Approximate values from a learned model for real and hypothetical materials (not simulated directly)

ML-DFT (r2SCAN) predicts that Ge2Ta3S6 in R32 has a C12 of 39 GPa. ML-DFT (r2SCAN) predicts that Sr3La9ZnFe4Cu3 in Pmma has an interband ε2 at 1.25 eV of 30.